Estimates, from a fitted model

Each compound, then its ML-estimated energy gap [electronvolts]
BaIn2MnS5 2.0
CuMgSe2 1.2
WMo3Se7.25S0.75 1.6
KCoS2 1.1
RbAs3Te2O12 3.9
Ge2MnNiO4 [Pna21, no. 33] 2.5
C11H9O0.84S3.16 2.1
FeSb2Se 0.32
H2I3O9Tl 3.8
Y4Fe(BiS5)2 [Pbcm] 0.9
BEuO9W2 [Pnma, no. 62] 3.5
Sr5Ge2Sb1.5As4.5 0.67
AuS2Zn 1.6
CdGa4SSb4 [R3m, no. 160] 0.79
Cs2I6Zr 2.3
Cs3Ba2Na3Ta4O15 4.5
Zn0.52Cd0.48Cu2SnTe4 0.76
ordered ZnS0.25Se0.75 2.8
AlAsEu2S6 1.7
GeHI3 2.8
GaAs0.42P0.58 2.0
AlNaSe 1.4
Ba6I2O17Pb3Sc6 3.4
ClCrNaO3 2.3